Estimated by a model fitted to DFT

α-quartz SiO2 (P3_221, trigonal), Mg_{Si}–V_{Si}
functional: surrogate HSE
binding energy (Mg_{Si}′′ + V_{Si}′′′ -> (Mg_{Si}-V_{Si})′′′′′, positive means attraction): -2.24 eV

zinc-blende InP (F-43m), Sb on In's site next to a vacancy of P
functional: surrogate HSE
binding energy (Fermi level in the middle of the gap, positive means attraction): 0.71 eV